Surrogate-model predictions

* cubic ScSb(100) on cubic Na3OCl(100): ML-predicted r²SCAN+rVV10 (remark: this method failed a lab check: work of separation) work of separation 1 J m⁻²
* cubic Rh(100) on tetragonal Sr4As2O(001): ML-predicted r²SCAN+rVV10 (remark: this method failed a lab check: work of separation) work of separation 1.9 J m⁻²
* Ti(0001)/LaPO4(010): ML-predicted r²SCAN+rVV10 (remark: this method failed a lab check: a work of adhesion's change between two substrates) work of separation 1.2 J m⁻²
* tetragonal Hf2Si(001) on orthorhombic Rb2P3(001): ML-predicted r²SCAN+rVV10 (remark: this method failed a lab check: work of separation) work of separation 0.5 J m⁻²
* Pd(001) on Mo2B(101) (CuAl2 structure): ML-predicted r²SCAN+rVV10 (remark: this method has passed no lab check, and failed one on pairs that react) work of separation 4.8 J m⁻²
* cubic Co2MnGe(110) on cubic Fe3Al(100): ML-predicted r²SCAN+rVV10 work of separation 4.4 J m⁻²
* Fm-3m Pt(110) on P42/mnm IrO2(100): ML-predicted r²SCAN+rVV10 work of separation 2.5 J m⁻²
* Pnma SrNbO3(010) on P-4m2 AlInAs2(001) [zincblende (100)]: ML-predicted r²SCAN+rVV10 (remark: this method failed a lab check: work of separation) work of separation 1.5 J m⁻²
* cubic NdSb(100) on cubic LaZn(111): ML-predicted r²SCAN+rVV10 work of separation 1.4 J m⁻²
* Y(0001) on PbWO4(001) (scheelite structure): ML-predicted r²SCAN+rVV10 (remark: this method failed a lab check: a work of adhesion's change between two substrates) work of separation 2.1 J m⁻²
* rhombohedral Ni3S2(21-31) on hexagonal SrPd5(0001): ML-predicted r²SCAN+rVV10 work of separation 2.2 J m⁻²
* Pm-3m LaPb3(100) on P213 FeSi(100): ML-predicted r²SCAN+rVV10 (remark: this method failed a lab check: work of separation) work of separation 2.3 J m⁻²
* cubic Ti3AlC(100) on tetragonal W2B(211): ML-predicted r²SCAN+rVV10 work of separation 4.8 J m⁻²
* tetragonal Hf3Si2(110) on tetragonal Ti5Se4(100): ML-predicted r²SCAN+rVV10 work of separation 2.8 J m⁻²
* I41/amd MoB(001) on P42/mnm MgSb2O6(100): ML-predicted r²SCAN+rVV10 (remark: this method failed a lab check: work of separation) work of separation 2.1 J m⁻²
* tetragonal TiSb2(101) on cubic Nb3Au(110): ML-predicted r²SCAN+rVV10 work of separation 3.1 J m⁻²
* rhombohedral LiCoO2(0001) on hexagonal BN(0001): ML-predicted r²SCAN+rVV10 work of separation 0.3 J m⁻²
* tetragonal TaTe4(110) on cubic Ba3SnO(110): ML-predicted r²SCAN+rVV10 work of separation 1.2 J m⁻²
* orthorhombic Cu3Ge(100) on cubic HoMg(100): ML-predicted r²SCAN+rVV10 work of separation 2.6 J m⁻²
* tetragonal Nb5Si3(110) on monoclinic MoO2(10-1): ML-predicted r²SCAN+rVV10 work of separation 3.1 J m⁻²
* orthorhombic Ca2Si(001) on orthorhombic RuGa2(111): ML-predicted r²SCAN+rVV10 work of separation 1.8 J m⁻²
* Fm-3m InTe(110) on R-3 ZnGeO3(0001): ML-predicted r²SCAN+rVV10 (remark: this method failed a lab check: work of separation) work of separation 0.7 J m⁻²
* trigonal V6C5(0001) on trigonal CaI2(0001): ML-predicted r²SCAN+rVV10 (remark: this method failed a lab check: work of separation) work of separation 0.3 J m⁻²
* Pnma Ru2Si(001) on Ibam Ti6Ge5(010): ML-predicted r²SCAN+rVV10 work of separation 4.3 J m⁻²
* cubic Ir(111) on tetragonal LaOF(101): ML-predicted r²SCAN+rVV10 (remark: this method failed a lab check: work of separation) work of separation 1.3 J m⁻²
* cubic MgAl2O4(100) on cubic CaSe(100): ML-predicted r²SCAN+rVV10 work of separation 1.5 J m⁻²
* cubic RbGeI3(100) on cubic CoCr2O4(100): ML-predicted r²SCAN+rVV10 work of separation 1 J m⁻²
* tetragonal Ba2ZrS4(001) on tetragonal HgCdTe2(100) [zincblende (110)]: ML-predicted r²SCAN+rVV10 work of separation 0.4 J m⁻²
* Ag(001)/YTaO4(010): ML-predicted r²SCAN+rVV10 (remark: this method failed a lab check: a work of adhesion's change between two substrates) work of separation 0.6 J m⁻²
* monoclinic Pd7Se2(10-1) on orthorhombic K2Se3(010): ML-predicted r²SCAN+rVV10 (remark: this method failed a lab check: work of separation) work of separation 1.3 J m⁻²
* hexagonal YGa2(10-11) on cubic ScAs(100): ML-predicted r²SCAN+rVV10 work of separation 1.5 J m⁻²
* Pnma PbCl2(101) on P21/c As2Se3(010): ML-predicted r²SCAN+rVV10 work of separation 0.4 J m⁻²